Machine-learning estimates, not calculations

{"compound": "cubic La(110) on ferroelectric orthorhombic HfO2(110)", "method": "ML-r²SCAN+rVV10", "remark": "this method failed a lab check: work of separation", "work of separation [J/m²]": 2.38}
{"compound": "monoclinic TaSe3(001) on rhombohedral BaTiF6(01-12)", "method": "ML-r²SCAN+rVV10", "remark": "this method failed a lab check: work of separation", "work of separation [J/m²]": 0.22}
{"compound": "B2 ErMg(100) on tetragonal Sr4As2O(001)", "method": "ML-r²SCAN+rVV10", "remark": "this method failed a lab check: work of separation", "work of separation [J/m²]": 1.07}
{"compound": "P4/mmm CuAu(001) on Fm-3m Ar(110)", "method": "ML-r²SCAN+rVV10", "remark": "this method failed a lab check: work of separation", "work of separation [J/m²]": 0.2}
{"compound": "cubic Co2MnGa(110) on tetragonal Y2BiO2(001)", "method": "ML-r²SCAN+rVV10", "work of separation [J/m²]": 2.7}
{"compound": "hexagonal NbSe2(0001) on rhombohedral LiPb(10-11)", "method": "ML-r²SCAN+rVV10", "work of separation [J/m²]": 1.52}
{"compound": "Pnma NdGaO3(001) on R-3m SrCN2(01-12)", "method": "ML-r²SCAN+rVV10", "work of separation [J/m²]": 1.47}
{"compound": "orthorhombic PbZrO3(100) on tetragonal AgInS2(110)", "method": "ML-r²SCAN+rVV10", "work of separation [J/m²]": 0.74}